Approximate values: calculated results with some random noise added.

Here the metastable E_CBM - E(+1/0) for a V_As-Si_Ga pair in GaAs (gallium monoarsenide) (remark: Si_Ga–v_As can rearrange into a lower defect) is given by approximate HSE06 as 0.6 eV.
In approximate HSE06, the metastable E_CBM - E(−1/−2) associated with a Ti_Zr-Ca_Zr pair in baddeleyite (zirconium(IV) oxide) is 4.06 eV.
For a system consisting of a La_Hf-La_Hf pair in ferroelectric orthorhombic hafnium(IV) oxide, the approximate HSE06 metastable E_CBM - E(0/−1) is 5.18 eV.
Question: For a V_O-C_Si pair in α-quartz silicon(IV) oxide (P3221) (remark: C_Si–v_O(0) may not be converged; C_Si–v_O(0) has rearranged away from the named sites), what is the metastable E_CBM - E(+1/0) in approximate HSE06? Answer: 5.1 eV.
Note that the approximate HSE06 metastable E_CBM - E(−1/−2) for a P_Si-C_N pair in beta-trisilicon tetranitride is about 2.04 eV.
Approximate HSE06 predicts the metastable E_CBM - E(−1/−2) for a Cd_In-Be_In pair in InP (indium monophosphide) to be 0.86 eV.
The predicted metastable E_CBM - E(+2/+1) for Al on Ga's site next to a vacancy of O in InGaZnO4 (P2/m, an ordered alloy), using approximate HSE06, is about 0.05 eV.
The approximate HSE06 result for the metastable E_CBM - E(−1/−2) of Ba on Hf's site next to Ca on Hf's site in monoclinic HfO2 (P21/c) (remark: the host may rearrange around Ba_Hf–Ca_Hf(-2)) is about 4.72 eV.
Approximate HSE06 puts the metastable E_CBM - E(+5/+4) for a P_N-C_Ga pair in GaN (gallium mononitride) (remark: C_Ga–P_N(+5) may not be converged; C_Ga–P_N can rearrange into a lower defect) at 2.6 eV.
The entry for a W_Hf-S_O pair in baddeleyite-type hafnium(IV) oxide (remark: a level of S_O–W_Hf may be missing) records the approximate HSE06 metastable E_CBM - E(+5/+4) as about 5.4 eV.
For C on O's site next to La on Hf's site in HfZrO4 (Pc, an ordered alloy) (remark: C_O–La_Hf(+3) may not be converged), approximate HSE06 gives the metastable E_CBM - E(+4/+3) as about 3.5 eV.
Within the approximate HSE06 approximation, the metastable E_CBM - E(0/−1) for a V_S-V_S pair in cubic zinc monosulfide takes the value about 0.8 eV.
At the approximate HSE06 level, the metastable E_CBM - E(+8/+7) for a V_O-C_O pair in ordered Hf0.5Zr0.5O2 (Pc, an ordered alloy) (remark: the host may rearrange around C_O–v_O(+8); C_O–v_O(+8) may not be converged) is about 1.6 eV.
[approximate HSE06] The metastable E_CBM - E(+2/+1) for a H_i-H_i pair in c-boron nitride is about 2.87 eV.
The table lists the approximate HSE06 metastable E_CBM - E(+3/+2) for a vacancy of O next to interstitial H in InGaZnO4 (P2/m, an ordered alloy) (remark: v_O–H_i(+3) may not be converged) as about 0.34 eV.
If approximate HSE06 is used for C on N's site next to Si on N's site in β-Si3N4 (P63/m), the resulting metastable E_CBM - E(+1/0) is 5.0 eV.
